Estimates from a network trained on simulations (not simulated directly)

Compound & Symmetry & System & Method & Remark & Result \\
\hline
CaPd4Si2 & Cmmm & (001) slab & ML-r2SCAN meta-GGA & - & workfunction 2.8 eV \\
Pb2BrCl3 & C2/m & - & ML-HSE06+D3 & - & ΔHf -1.2 eV/atom \\
YbPdAlGa & Pnma & (001) slab & ML-r2SCAN meta-GGA & - & DFT-r2SCAN adsorption energy of atomic oxygen -2.2 eV \\
melt-quenched amorphous GaSe (atomic ratio Ga:Se = 52:48) & - & - & ML-r2SCAN+D3 & a learned potential made the glass & energy of formation per atom -0.6 eV/atom \\
melt-quenched amorphous Ta19.1Bi13.3O67.6 & - & - & ML-r2SCAN meta-GGA & a learned potential made the glass & low-frequency dielectric constant 24 \\
Sb5Br8 & C2/m & - & ML-r2SCAN+rVV10 & - & ΔHf -0.5 eV/atom \\
single-layer WSe2 on a CoSi2(111) electrode & - & - & ML-r2SCAN+rVV10 with HSE06 band edges & this method failed a lab check & Schottky barrier to the conduction band 1.5 eV \\
Cu2Mg11S12 & R-3m & interstitial Ga & an ML model of the study of a defect (r2SCAN, against HSE06's band edges) & further charges may be stable & E_form (mid-gap Fermi level, growth conditions favoring the defect) 3.3 eV \\
Ba2FeOF6 & Pna21 & - & ML-r2SCAN+U and HSE06 & - & ion-clamped dielectric constant 2.7 \\
Re & P63/mmc & dilute Nb solute & ML-r2SCAN meta-GGA & - & enthalpy of solution from the pure element -0.2 eV \\
Bi3Tl/a-ZrO2, with 4.5 interfacial O atoms per nm² & - & - & ML-r2SCAN meta-GGA & a learned potential made the glass; this method failed a lab check & gate electrode EWF 4.8 eV \\
single-layer ZrS2 on a HfSiS electrode & - & - & ML-r2SCAN+rVV10 with HSE06 band edges & this method failed a lab check & Schottky barrier to the conduction band 0.3 eV \\